Estimates for ideal, clean interfaces

P63/mmc Ta2GaC(0001) on P2/c YTaO4(001) by ML-r2SCAN+rVV10 (remark: this method failed a lab check: work of separation) => work of separation W_sep 2.22 J/m2
Ir(001) on Li2O(110) (antifluorite structure) by ML-r2SCAN+rVV10 (remark: this method failed a lab check: a work of adhesion's change between two substrates) => work of separation W_sep 1.72 J/m2
MoP(10-11)/Bi2TeO6(110) junction by ML-r2SCAN+rVV10 (remark: this method failed a lab check: work of separation) => work of separation W_sep 2.49 J/m2
PdSb2(100)/MgO(100) junction by ML-r2SCAN+rVV10 (remark: this method failed a lab check: work of separation) => work of separation W_sep 0.41 J/m2
Re(0001)/BaWO4(101) interface by ML-r2SCAN+rVV10 (remark: this method failed a lab check: a work of adhesion's change between two substrates) => work of separation W_sep 0.6 J/m2
Cmcm NbB(001) on F-43m CuI(110) by ML-r2SCAN+rVV10 (remark: this method failed a lab check: work of separation) => work of separation W_sep 1.74 J/m2
NiSi2(111)/Zr3O(0001) junction by ML-r2SCAN+rVV10 => work of separation W_sep 3.8 J/m2
ZnAs2(100)/Cs2S3(010) junction by ML-r2SCAN+rVV10 => work of separation W_sep 0.45 J/m2
Pm-3m YbHg(110) on Cmcm FeAl6(100) by ML-r2SCAN+rVV10 => work of separation W_sep 2.12 J/m2
I-42d CuAlS2(110) on F-43m TiNiSn(110) by ML-r2SCAN+rVV10 => work of separation W_sep 1.62 J/m2
I4/mmm TiAl3(112) on I4/mcm CoSn2(101) by ML-r2SCAN+rVV10 => work of separation W_sep 2.09 J/m2
FeAs2(010)/AlInP2(112) [zincblende (110)] junction by ML-r2SCAN+rVV10 => work of separation W_sep 0.86 J/m2
Fm-3m LiBr(110) on Pm-3m KMgF3(100) by ML-r2SCAN+rVV10 => work of separation W_sep 0.48 J/m2
Co2Al9(001)/Ba3TiS5(001) junction by ML-r2SCAN+rVV10 (remark: this method failed a lab check: work of separation) => work of separation W_sep 1.03 J/m2
Cu3VS4(100)/FeS2(100) junction by ML-r2SCAN+rVV10 => work of separation W_sep 1.03 J/m2
MgAg(111)/hexagonal NbN(10-10) junction by ML-r2SCAN+rVV10 => work of separation W_sep 1.75 J/m2
In(001)/BiFeO3(11-20) junction by ML-r2SCAN+rVV10 (remark: this method failed a lab check: work of separation) => work of separation W_sep 1.01 J/m2
CoSn(0001)/NbSe2(0001) junction by ML-r2SCAN+rVV10 => work of separation W_sep 1.57 J/m2
AgInS2(101)/SrBi2O4(100) junction by ML-r2SCAN+rVV10 => work of separation W_sep 0.42 J/m2
PbO(100)/ZrCoBi(110) junction by ML-r2SCAN+rVV10 => work of separation W_sep 0.54 J/m2
TiSe(10-10)/NiSi(011) junction by ML-r2SCAN+rVV10 => work of separation W_sep 1.5 J/m2
ErMg(110)/Rb2TeCl6(100) junction by ML-r2SCAN+rVV10 (remark: this method failed a lab check: work of separation) => work of separation W_sep 1.07 J/m2
C2/m Ni3Sn4(001) on R-3m GaGeTe(0001) by ML-r2SCAN+rVV10 (remark: this method failed a lab check: work of separation) => work of separation W_sep 0.44 J/m2
P4/mmm TaRu(101) on I4/mmm Y2BiO2(101) by ML-r2SCAN+rVV10 => work of separation W_sep 2.26 J/m2
Im-3m W(111) on Pm-3m VRh3(110) by ML-r2SCAN+rVV10 => work of separation W_sep 6.07 J/m2
Ta2N(10-10)/NbGe2(10-11) junction by ML-r2SCAN+rVV10 => work of separation W_sep 3.36 J/m2
MgBe2N2(0001)/RbLaO2(0001) junction by ML-r2SCAN+rVV10 => work of separation W_sep 0.18 J/m2
LuMg(100)/RbSmO2(10-14) junction by ML-r2SCAN+rVV10 (remark: this method failed a lab check: work of separation) => work of separation W_sep 1.79 J/m2
WC(10-11)/Be(10-11) junction by ML-r2SCAN+rVV10 => work of separation W_sep 4.3 J/m2
R-3m PdCoO2(0001) on I-42d ZnSnSb2(110) by ML-r2SCAN+rVV10 (remark: this method failed a lab check: work of separation) => work of separation W_sep 3.01 J/m2
Pm-3m SrTiO3(110) on I4/mmm Ba4Sb2O(101) by ML-r2SCAN+rVV10 => work of separation W_sep 0.77 J/m2
Y4C5(010)/YGa2(0001) junction by ML-r2SCAN+rVV10 => work of separation W_sep 2.74 J/m2